Task: estimate the ML-r2SCAN meta-GGA result for Cu8AgAu2 in R3.
Answer: figure of merit ρ0λ 9.7 ×10⁻¹⁶ Ω m²

Task: estimate the ML-r2SCAN meta-GGA result for La2MnGe10 in Pbam.
Answer: average interband ε₂ between 800 and 2500 nm 43.3